These calculated values have been blurred a little, so none is exact

A W atom occupying a Hf site beside substitutional La on the Hf sublattice in monoclinic HfO2 was studied in approximate HSE06 (remark: some electrons of La_Hf–W_Hf(-4) may be the host's own; some electrons of W_Hf(-3) may be the host's own), where its binding energy for La_Hf(-1) + W_Hf(-3) → La_Hf–W_Hf(-4) equals 0.08 eV. The nearest-neighbour pair of N at an interstitial site and B at a site normally held by Ga in wurtzite GaN (space group P63mc) was studied in approximate HSE06, where its binding energy for B_Ga(0) + N_i(-1) → B_Ga–N_i(-1) equals 1.86 eV. The 1NN complex of substitutional La on the Zr site with a vacancy left by a missing O atom in monoclinic ZrO2 (space group P21/c) was studied in approximate HSE06, where its charge-conserving binding energy for La_Zr(-1) + v_O(-1) → La_Zr–v_O(-2) equals 0.02 eV. The Hf_Al-Hf_Al pair in α-Al2O3 was studied in approximate HSE06, where its pair binding energy at total charge +2 equals -0.27 eV. Within approximate HSE06, a complex of Ga substituting for Si and a vacant Si site at nearest-neighbour separation in 4H-SiC (remark: Ga_Si–v_Si(0) can rearrange into a lower defect; Ga_Si–v_Si can rearrange into a lower defect; v_Si can rearrange into a lower defect) is found to have a binding energy with pair and constituents neutral of 0.4 eV. Within approximate HSE06, the Zn_Si substitutional defect directly beside one Co atom in an interstitial position in silicon is found to have a binding energy with the Fermi level at mid-gap of 1.2 eV.